Output of a DFT surrogate:

| Compound | Functional | Remark | Barrier height ΦBn [eV] |
|---|---|---|---|
| ZrCu5 contact to AlP(001) | ML-r2SCAN with HSE06 band edges | this method failed a lab check | 0.47 |
| YAs contact to c-BN(110) | ML-r2SCAN with HSE06 band edges | this method failed a lab check | 2.51 |